Neither calculated nor measured, every value below is a machine-learned model's estimate of what the named method would find. Some random noise has been added.

For the solute segregation energy (energy with the dopant at its preferred interface site less that with it in the semiconductor) of a single Bi atom replacing Si where YIn meets Si (111) (remark: an idealized interface), ML-DFT-r2SCAN yields -2.2 eV.
The interfacial work of separation obtained with ML-r²SCAN+rVV10 for the Pd (001)-on-Sr-terminated SrHfO3 (101) interface carrying Cl at 1.00 monolayer coverage (remark: this method failed a lab check: a work of adhesion's change between two substrates) is 1.3 J m-2.
Applied to a film of Y (0001) on Ta2C (01-11) with O at 10.0 atoms per nm² at the interface (remark: this method has passed no lab check, and failed one on pairs that react), ML-r²SCAN+rVV10 gives the relaxed work of separation (impurity left on the energetically preferred surface) as 1.83 J m-2.
Evaluating the binding energy (positive if they attract) (between neutral defects) for a manganese interstitial neighboring lithium incorporated on the tungsten sublattice in 2H-tungsten diselenide with ML-DFT-HSE06 gives about 2.9 eV.
The ML-DFT-HSE06 result for the binding energy (positive if they attract) (between neutral defects) of a vacancy of Si next to Se on O's site in α-quartz SiO2 (P3221) is 5.1 eV.
ML-DFT-r2SCAN puts the segregation energy per dopant atom for the LaPd3/Si (001) heterointerface hosting one C atom in place of a host Si atom (remark: an idealized interface) at -0.6 eV.
For a pair made of the boron vacancy and a substitutional phosphorus impurity at the boron site in h-BN (P6$_3$/mmc), the ML-DFT-HSE06 binding energy (positive if they attract) (between neutral defects) is about 5.2 eV.
For the Na–B complex (Na_Al–Bᵢ) in θ-Al₂O₃ (C2/m), we find the ML-DFT-HSE06 binding energy Eb (neutral pair from neutral constituents, energy released on pairing) to be about 8.7 eV.
The short answer is that the ML-DFT-r2SCAN best-site segregation energy for the a-In0.8Nb0.2O1.7/Si (001) interface with Co at an interstitial site (remark: an idealized interface; a learned potential made the glass) is about -0.94 eV.
The segregation energy (energy change on moving the dopant from inside the semiconductor to its most stable interface site) obtained with ML-DFT-r2SCAN for the Na interstitial at the SiGe (110) face beneath a layer of Mo3Si (remark: an idealized interface) is -0.99 eV.
Note that the ML-DFT-r2SCAN segregation energy per atom (most stable interface position minus a position inside the semiconductor) for interstitial Fe at the Ru2Si/Ge (111) interface (remark: an idealized interface) is -2.6 eV.
With exchange and correlation described by ML-DFT-HSE06, the binding energy (positive if they attract) (between neutral defects) for the N_As-La_Ga associate in zinc blende GaAs (No. 216) is about 1.75 eV.
ML-DFT-HSE06 puts the binding energy of the complex (neutral defects, energy cost of separating the pair) for vanadium on Ge's site next to interstitial B in zinc-blende SiGe (F-43m, an ordered alloy) at about 1.81 eV.
Evaluating the binding energy (neutral defects, positive means attraction) for a gold interstitial adjacent to bromine replacing oxygen in tetragonal STO with ML-DFT-HSE06 gives about 1.78 eV.
For reference, the ML-DFT-HSE06 E_bind (neutral defects, positive means attraction) for Bi on As's site next to Cl on As's site in zinc-blende GaAs (F-43m) is about 0.4 eV.
Entry for the interface between In (101) and VN (001) containing a sheet density of 5.2e14 F atoms per cm² (remark: this method has passed no lab check, and failed one on pairs that react): ML-r²SCAN+rVV10 relaxed separation energy per unit area = 1.0 J m-2.
For reference, the ML-r²SCAN+rVV10 relaxed film-substrate work of separation for the Pb (111)/MoSi2 (001) junction incorporating 3.9 atoms of H per square nanometre (remark: this method has passed no lab check, and failed one on pairs that react) is about 1.2 J m-2.
